# A fitted model's guesses for real and hypothetical materials

Formula & Symmetry & Case & Method & Remark & Result \\
\hline
YMg3AsP2 & C2/m & - & ML-r²SCAN+rVV10 & - & hole mass 0.54 m_e \\
RbNa8Sc3P6 & Pnma & - & ML-DFT-r2SCAN & - & mean electron effective mass 1.90 m_e \\
LaVO4 & I41/amd & at 300 K & ML-DFT-r2SCAN & - & isotopically pure lattice thermal conductivity 7.7 W/(m K) \\
FeTe4Ru10Rh10 & C2/m & pair of Te_Rh and Rh_Te antisite defects, charge: 0 & ML-DFT-r2SCAN & - & energy to exchange two nearby atoms 1.77 eV \\
LiLaV2Pd3Pt3 & Amm2 & - & ML-DFT-r2SCAN & - & bulk modulus 144 GPa \\
VSi17N24 & Pm & native Si interstitial & ML-DD-RSH-CAM & further charges may be stable & transition level above valence band (+1/0) 3.27 eV \\
V24ZnGa6Pt(010) surface & Cmc21 & - & ML-DFT-r2SCAN & - & work function 4.40 eV \\
GdLa & Pm-3m & - & ML-DFT-r2SCAN & - & bulk modulus 29.8 GPa \\